# Properties predicted by machine learning

[ML-r²SCAN+rVV10] MgHg3S4 (Pmn2_1): bulk modulus = 61 GPa
[ML-r²SCANh] ScHf6N9 (P-31m), neutral N vacancy, N-rich: formation enthalpy = 3.7 eV
[ML-r²SCAN] MoAl5/AlAs(110): interfacial energy per unit area (γ_int) = 1.3 J m⁻²
[ML-r²SCANh] Mg3SeS2 (Cc) (remark: without LO-TO splitting): highest-frequency Γ mode without LO–TO splitting = 354 1/cm